LaAuSn [F4̄3m, #216], (110) face, from the bulk band edges by ML-HSE06 → ionization potential (IP) 3.53 eV
Na₂AlBO₄ [P2₁/c, #14] by ML-r2SCAN → electron effective mass 0.50 m0
Cu₃As₄SeS₅ [P4/mmm, #123] by ML-r2SCAN+D4 → shear modulus 25.9 GPa
Ca₄Pd₃Au [Pmm2, #25], (010) face by ML-LDA → specific surface energy 0.82 J/m2